Compound & Symmetry & Case & Theory & Remark & Result \\
\hline
barium palladium gallium oxide Ba$_3$PdGa$_{10}$O$_{20}$ & C2/m & Ga_Pd–Pd_Ga double antisite, charge: 0 & ML-r²SCAN & - & formation energy of a pair of neighbouring anti-site defects 0.47 eV \\
MgEr/BAs(001) Schottky contact & - & - & ML-r²SCAN & - & interface energy -1.01 J m⁻² \\
CrNIr$_2$ & Pmmm & - & ML-r²SCAN & - & free-carrier plasma frequency 5.12 eV \\
orthorhombic I$_3$Li$_2$Rb(111) surface & Pnma, no. 62 & - & ML-r2SCAN+rVV10 & - & specific surface energy 0.24 J m⁻² \\
Si$_3$PbC$_4$ & Pm & (30$\bar{1}$) surface & ML-r²SCAN & - & valence band maximum below the vacuum level 4.89 eV \\
Al$_2$O$_3$(11$\bar{2}$0) (corundum structure)–RuAl(110) interface & - & - & ML-r2SCAN+rVV10 with HSE06 band edges & - & E$_c$ − E$_F$ at the interface 3.40 eV \\
In$_{0.5}$Al$_{0.0625}$Ga$_{0.4375}$As/ZnS$_{0.3125}$Se$_{0.5}$Te$_{0.1875}$ interface grown on InAs(110) & - & - & ML-HSE06 with spin–orbit coupling & this method failed a lab check & conduction-band edge of ZnS$_{0.3125}$Se$_{0.5}$Te$_{0.1875}$ above that of In$_{0.5}$Al$_{0.0625}$Ga$_{0.4375}$As 0.45 eV \\
Sc4SeS2 & R-3m & (10-14) surface & ML-r²SCAN & - & E$_{vac}$ − E$_F$ 2.93 eV \\
amorphous Al65Ta35 oxynitride with 62% N & - & - & ML-r²SCAN & a learned potential made the glass & static dielectric constant 15.3 \\
YGaO3/Ca0.5Ba0.5TiO3 on KTaO3(001) & - & - & an ML model of a dielectric-dependent hybrid with spin–orbit coupling & this method failed a lab check & valence-band edge of YGaO$_3$ above that of Ca$_{0.5}$Ba$_{0.5}$TiO$_3$ -0.32 eV \\
ZnAg$_4$HgPt$_2$S$_8$ & P3 & - & ML-r2SCAN+rVV10 & - & bulk modulus K 79 GPa \\
BaTi$_{0.75}$Ge$_{0.25}$O$_3$/KTa$_{0.75}$Nb$_{0.25}$O$_3$ interface grown on SrTiO$_3$(001) & - & - & an ML model of a dielectric-dependent hybrid with spin–orbit coupling & this method failed a lab check & valence-band edge of BaTi$_{0.75}$Ge$_{0.25}$O$_3$ above that of KTa$_{0.75}$Nb$_{0.25}$O$_3$ 0.40 eV \\
28.2In$_2$O$_3$–39.7TeO$_2$–32.1ZnO glass (mol%) & - & - & ML-r2SCAN+rVV10 & a learned potential made the glass & mass density (ρ) 6.15 g/cc \\
strontium rhodium selenide SrRh$_2$Se$_4$ & Fd$\bar{3}$m & antisite Sr on the Se sublattice & ML-r2SCAN with HSE06 band edges & further charges may be stable & (+/0) level relative to the valence band maximum 1.00 eV \\
42.9La$_2$O$_3$–49.6ZrO$_2$–7.5Ta$_2$O$_5$ glass (mol%) & - & - & ML-r2SCAN with HSE06's shift & a learned potential made the glass; this method failed a lab check & predicted optical gap E$_{opt}$ from Tauc extrapolation 5.12 eV \\
Ag/In$_2$AsP(001) Schottky contact & - & - & ML-r²SCAN & - & interface energy 0.74 J m⁻² \\
Hf$_2$Ta$_3$TiAl$_6$N$_{12}$ & P4/mmm & - & ML-r²SCAN & - & bulk modulus K 278 GPa \\
SiGe (Ge fraction 0.375)/Zn$_{0.875}$Cd$_{0.125}$S$_{0.5}$Se$_{0.3125}$Te$_{0.1875}$ interface grown on Si(001) & - & - & ML-HSE06 with spin–orbit coupling & this method failed a lab check & valence-band edge of Si$_{0.625}$Ge$_{0.375}$ above that of Zn$_{0.875}$Cd$_{0.125}$S$_{0.5}$Se$_{0.3125}$Te$_{0.1875}$ 0.72 eV \\
Mg3GeB2O8 & P4/m & - & ML-HSE & - & ε$_{inf}$ 2.97 \\
monoclinic Ni$_3$Sn$_4$(001) on top of trigonal BiPO$_4$(10$\bar{1}$0) & - & - & ML-r2SCAN+rVV10 & this method failed a lab check & W$_{sep}$ 0.65 J m⁻² \\
Ga$_5$Te$_{87}$Se$_8$ glass & - & - & ML-r2SCAN with HSE06's shift & a learned potential made the glass; this method failed a lab check & predicted optical gap E$_{opt}$ from Tauc extrapolation 0.52 eV \\
trigonal PtSe$_2$(0001) on top of B3 BeTe(110) & - & - & ML-r2SCAN+rVV10 & this method failed a lab check & W$_{sep}$ 0.20 J m⁻² \\
YTh$_3$C$_2$As$_2$ & C2 & neutral vacancy on the C sublattice, C-rich regime & ML-r²SCAN & - & formation energy 1.06 eV \\
CaGeIrO$_6$ & P$\bar{3}$1c & 300 K & ML-r²SCAN & - & isotopically pure lattice thermal conductivity 8.7 W/mK \\
CaIn2O4 & Fd-3m & F on O's site & ML-HSE & further charges may be stable & (+/0) level relative to the valence band maximum 3.56 eV \\
CaMgF4 & P21/c & (010) surface, from the bulk band edges & ML-r²SCAN & - & valence band maximum below the vacuum level 9.14 eV \\
MoAl$_5$/GaN(000$\bar{1}$) Schottky contact & - & - & ML-r²SCAN & - & interface energy -0.71 J m⁻² \\
potassium silver molybdenum oxide K$_3$AgMo$_2$O$_8$ & P$\bar{3}$m1 & - & ML-r2SCAN, quasi-harmonic to first order & - & r²SCAN orientation-averaged coefficient of linear thermal expansion at 300 K 22.8 ×10⁻⁶ K⁻¹ \\
Mg$_6$Cd$_2$Ga$_2$TeSe$_4$S$_5$ & I4mm & - & ML-r²SCAN & - & clamped-ion permittivity ε$_∞$ computed with the r2SCAN functional 6.01 \\
Cu2InGaS2Se2 & C2 & V on In's site & ML-r2SCAN+rVV10 with HSE06 band edges & further charges may be stable & (0/−) level relative to the valence band maximum 1.34 eV \\
hexagonal Ti(10$\bar{1}$0) on top of full-Heusler Co$_2$MnAl(110) & - & - & ML-r2SCAN+rVV10 & this method failed a lab check & W$_{sep}$ 4.64 J m⁻² \\
iron telluride Fe$_2$Te & Pnma & (111) surface & ML-r²SCAN & - & E$_{vac}$ − E$_F$ 4.22 eV \\